Throughout this document, values are a machine-learned model's estimates of what the named functional would produce, not calculations or measurements. Some random noise has been added.

[estimated HSE06] The binding energy (positive if bound) for neutral defects for the calcium–tungsten complex (Ca_Si–Wᵢ) in diamond cubic silicon is about 2.2 eV.
Method: estimated HSE06; property: binding energy (positive if they attract) (between neutral defects); structure: Ge on Si's site next to interstitial Mo in diamond cubic Si (Fd-3m); value: about 0.28 eV.
The pair binding energy for neutral pair from neutral constituents (positive = bound) that estimated HSE06 assigns to N_i-Au_Ge in zinc-blende SiGe (F-43m, ordered alloy phase) is about 0.5 eV.
Applied to the (C_Ge + Mo_i) complex in Ge, estimated HSE06 gives the pair binding energy (neutral defects, energy cost of separating the pair) as 1.40 eV.
With estimated HSE06, the binding energy of the complex for neutral defects (energy cost of separating the pair) for Sn on Si's site next to Ta on Ge's site in zinc-blende SiGe (F-43m, an ordered alloy) is 1.0 eV.
Modelling interstitial Nb next to interstitial Ta in diamond-cubic Ge (Fd-3m) with estimated HSE06, one finds that the binding energy of the complex (neutral defects, > 0 is attractive) is 1.9 eV.
Modelling a lithium substitutional neighboring a molybdenum substitutional in Si (elemental silicon) with estimated HSE06, one finds that the binding energy of the complex for neutral pair from neutral constituents (positive means attraction) is 2.5 eV.
Question: For the Cu-Pt pair (Cu_i–Pt_i) in Si, what is the binding energy (positive if they attract) (between neutral defects) in estimated HSE06? Answer: 0.6 eV.
For the binding energy (positive if they attract) (between neutral defects) of Ca on Si's site next to interstitial Au in diamond cubic Si (Fd-3m), estimated HSE06 yields 2.51 eV.
